Estimates, from a fitted model

For each compound: ML-estimated fundamental band gap [electron volts]; ML-estimated dielectric constant ε_∞; ML-estimated formation enthalpy [eV/at.]; ML-estimated thermal conductivity [W/(m K)]; ML-estimated Debye temperature Θ_D [K]
CsCrP2Se7 = 1.34, 6.0, -0.55, 0.9, 160
Sr₂Tl₀.₉₅Li₀.₀₅CuO₅.₂₄ = 1.40, 6.4, -1.83, 1.9, 340
Cu₀.₄₇₂₅Ag₀.₂₀₂₅Rh₀.₆₂Ge₀.₃₆₅S₂ = 1.10, 11.8, -0.48, 1.6, 300
O3PdTi = 1.79, 6.8, -2.19, 7.1, 460
Br1 O7 Ta3 = 3.57, 4.69, -2.85, 2.5, 320
LaMg1.7Mn0.3H7Pd = 1.12, 6.3, -0.44, 3.3, 410
Ba1 Na2 S4 Si1 = 4.24, 4.08, -1.60, 1.3, 270
Cs1 Dy1 Ge1 S4 = 3.20, 4.71, -1.50, 1.1, 200
La₀.₃₂Y₀.₆₈AsSe₂O = 1.24, 10.4, -1.67, 1.4, 220
Ag1 Ca1 K1 Se3 = 1.47, 6.0, -1.12, 1.2, 190
Ba2ScCoSe5 = 0.93, 7.0, -1.64, 0.76, 220
Ba4.7Ca0.3Nb4O15 = 3.83, 4.53, -3.21, 1.4, 400
Ge2 Ru1 = 0.36, 24.8, -0.27, 6.1, 440
Ba3 Ir2 Se3 (space group R3̄, No. 148) = 1.03, 7.5, -1.41, 1.7, 180
Cs2 Se4 Zn3 = 3.19, 4.78, -1.12, 0.8, 180
In2 Mg2 Se5 = 2.11, 6.2, -1.00, 2.2, 210
Cs2 Ge3 Mg1 S8 (space group P2₁2₁2₁, No. 19) = 3.16, 4.10, -0.98, 0.8, 200
KBiO₃ (potassium bismuthate) = 2.38, 3.70, -1.30, 3.1, 280
Na1 O8 P3 = 7.57, 2.34, -2.41, 2.4, 420
ILi0.3Na0.7 = 5.62, 3.23, -1.46, 0.8, 170
Ce3Si2Se8Cl = 2.12, 5.9, -1.59, 0.8, 220
Bi1.2In0.8S3 = 1.40, 9.9, -0.48, 0.80, 210
MoH10Br2O7 (space group Pbcn) = 3.33, 2.92, -1.06, 1.5, 240
Bi3 Cl2 La1 O5 = 2.45, 5.3, -1.95, 1.0, 250